Surrogate-model predictions

- Im-3m Mo(111)/Pm-3m LaMg(110): ML-predicted r2SCAN+rVV10 ideal work of separation (W<sub>sep</sub>) 2.92 J m-2
- I-42d CdSiAs<sub>2</sub>(101)/F-43m TiNiSn(110): ML-predicted r2SCAN+rVV10 ideal work of separation (W<sub>sep</sub>) 1.79 J m-2
- P63/mmc Ru(0001) on P-3m1 SrMg2N2(0001): ML-predicted r2SCAN+rVV10 (remark: this method failed a lab check: work of separation) ideal work of separation (W<sub>sep</sub>) 1.65 J m-2
- Fd-3m Ge(111)/Pnma SrZnO<sub>2</sub>(001): ML-predicted r2SCAN+rVV10 ideal work of separation (W<sub>sep</sub>) 1.48 J m-2
- Pm-3m KZnF3(100) on P-4m2 Ga2AsP(100) [zincblende (110)]: ML-predicted r2SCAN+rVV10 ideal work of separation (W<sub>sep</sub>) 0.82 J m-2
- P21212 Pd7Se4(110) on P63/mmc Mg(10-10): ML-predicted r2SCAN+rVV10 ideal work of separation (W<sub>sep</sub>) 2.69 J m-2
- Fm-3m Ir(110)/P-4m2 InGaAs<sub>2</sub>(112) [zincblende (110)]: ML-predicted r2SCAN+rVV10 (remark: this method failed a lab check: work of separation) ideal work of separation (W<sub>sep</sub>) 3.22 J m-2
- I4/mmm ZrH<sub>2</sub>(101)/I4/mmm HfH<sub>2</sub>(101): ML-predicted r2SCAN+rVV10 ideal work of separation (W<sub>sep</sub>) 2.99 J m-2
- P6/mmm LaCu<sub>2</sub>(10-11)/P4/nmm NdSF(001): ML-predicted r2SCAN+rVV10 (remark: this method failed a lab check: work of separation) ideal work of separation (W<sub>sep</sub>) 1.44 J m-2
- R-3m KTbS<sub>2</sub>(10-14)/I4/mmm La<sub>2</sub>O<sub>2</sub>Te(103): ML-predicted r2SCAN+rVV10 ideal work of separation (W<sub>sep</sub>) 1.06 J m-2
- P6<sub>3</sub>/mmc Mg(0001)/Fm-3m NaBr(110): ML-predicted r2SCAN+rVV10 (remark: this method failed a lab check: work of separation) ideal work of separation (W<sub>sep</sub>) 0.22 J m-2
- Sn(100) on Nb2C(0001) (anti-CdI2 structure): ML-predicted r2SCAN+rVV10 (remark: this method has passed no lab check, and failed one on pairs that react) separation work 3.26 J m-2
- Fd-3m TiW(100) [bcc (100)] on P-6m2 NbN(10-10): ML-predicted r2SCAN+rVV10 ideal work of separation (W<sub>sep</sub>) 3.73 J m-2
- I4/mmm TiAl3(101) on Pbcn V2C(110): ML-predicted r2SCAN+rVV10 ideal work of separation (W<sub>sep</sub>) 4.66 J m-2
- Fm-3m ScAs(100)/R-3m KErS<sub>2</sub>(10-14): ML-predicted r2SCAN+rVV10 (remark: this method failed a lab check: work of separation) ideal work of separation (W<sub>sep</sub>) 0.52 J m-2
- Pm-3m Pd<sub>3</sub>Sn(111)/P-3m1 MgBe<sub>2</sub>N<sub>2</sub>(0001): ML-predicted r2SCAN+rVV10 (remark: this method failed a lab check: work of separation) ideal work of separation (W<sub>sep</sub>) 1.57 J m-2
- Fd-3m LaPt<sub>2</sub>(111)/Pm-3n V<sub>3</sub>Ge(100): ML-predicted r2SCAN+rVV10 ideal work of separation (W<sub>sep</sub>) 3.37 J m-2
- R-3m Pt2Te3(0001) on F-43m GaAs(111)A: ML-predicted r2SCAN+rVV10 (remark: this method failed a lab check: work of separation) ideal work of separation (W<sub>sep</sub>) 0.56 J m-2
- Pm-3m MgPd(100)/P6<sub>3</sub>mc GaN(10-10): ML-predicted r2SCAN+rVV10 (remark: this method failed a lab check: work of separation) ideal work of separation (W<sub>sep</sub>) 2.07 J m-2
- P-31c Ti<sub>6</sub>O(0001)/Pm-3m Pd<sub>3</sub>Sn(111): ML-predicted r2SCAN+rVV10 ideal work of separation (W<sub>sep</sub>) 4.55 J m-2
- P4/mmm FePt(001)/Pbcn FeAl<sub>3</sub>Si<sub>2</sub>(100): ML-predicted r2SCAN+rVV10 ideal work of separation (W<sub>sep</sub>) 4.25 J m-2
- PtSi(210) (MnP structure) with a Rh(111) overlayer: ML-predicted r2SCAN+rVV10 (remark: this method has passed no lab check, and failed one on pairs that react) separation work 3.55 J m-2
- P6/mmm LaGa<sub>2</sub>(0001)/P-6m2 GaSe(0001): ML-predicted r2SCAN+rVV10 (remark: this method failed a lab check: work of separation) ideal work of separation (W<sub>sep</sub>) 1.41 J m-2
- P6<sub>3</sub>/mmc Os(10-11)/P6<sub>3</sub>/mmc Ho(10-11): ML-predicted r2SCAN+rVV10 ideal work of separation (W<sub>sep</sub>) 4.33 J m-2
- P4/mmm FePt(100)/Fm-3m Rb<sub>2</sub>O(100): ML-predicted r2SCAN+rVV10 (remark: this method failed a lab check: work of separation) ideal work of separation (W<sub>sep</sub>) 0.65 J m-2
- I4/mmm In(110)/R-3m KLaTe<sub>2</sub>(01-12): ML-predicted r2SCAN+rVV10 (remark: this method failed a lab check: work of separation) ideal work of separation (W<sub>sep</sub>) 0.49 J m-2
- P6<sub>3</sub>/mmc Pt<sub>2</sub>Si<sub>3</sub>(0001)/P2<sub>1</sub>/m Ta<sub>2</sub>Se<sub>3</sub>(10-1): ML-predicted r2SCAN+rVV10 ideal work of separation (W<sub>sep</sub>) 0.85 J m-2
- Pnma NiSi(111)/P6<sub>3</sub>/mmc Dy(0001): ML-predicted r2SCAN+rVV10 ideal work of separation (W<sub>sep</sub>) 3.65 J m-2
- I4/mmm NbPd<sub>3</sub>(101)/P2<sub>1</sub>2<sub>1</sub>2<sub>1</sub> BaGeO<sub>3</sub>(001): ML-predicted r2SCAN+rVV10 (remark: this method failed a lab check: work of separation) ideal work of separation (W<sub>sep</sub>) 1.88 J m-2
- Fm-3m Ir(100)/I4/mmm ZrAl<sub>3</sub>(001): ML-predicted r2SCAN+rVV10 ideal work of separation (W<sub>sep</sub>) 5.78 J m-2
- Fd-3m HfMo<sub>2</sub>(110)/Fm-3m PbTe(110): ML-predicted r2SCAN+rVV10 (remark: this method failed a lab check: work of separation) ideal work of separation (W<sub>sep</sub>) 2.13 J m-2
- Cmmm Ta<sub>5</sub>B<sub>6</sub>(010)/P6<sub>3</sub>/mmc Hf(10-10): ML-predicted r2SCAN+rVV10 ideal work of separation (W<sub>sep</sub>) 5.37 J m-2